# ML estimates for possibly hypothetical materials (not first-principles results)

[ML-r2SCAN with HSE06 band edges] orthorhombic Sr₂BN₂F (Pnma), Dy_{Sr} center, under the most favorable growth conditions for the defect (remark: further charges may be stable): energy of defect formation with the Fermi level at the gap centre = -0.1 eV
[ML-r2SCAN+rVV10 with HSE06 band edges] monoclinic Ag₂In₂Se₃S (C2), V_{Ag} center, under the most favorable growth conditions for the defect (remark: further charges may be stable): energy of defect formation with the Fermi level at the gap centre = 0.4 eV
[ML-r2SCAN with HSE06 band edges] LaHfNbO5 (Pbam), O vacancy, in the growth that favours it most (remark: further charges may be stable): energy of defect formation with the Fermi level at the gap centre = 1.6 eV
[ML-r2SCAN+rVV10 with HSE06 band edges] orthorhombic ScSbTe₃ (Pnma), Hᵢ center, under the most favorable growth conditions for the defect (remark: further charges may be stable): energy of defect formation with the Fermi level at the gap centre = 1.6 eV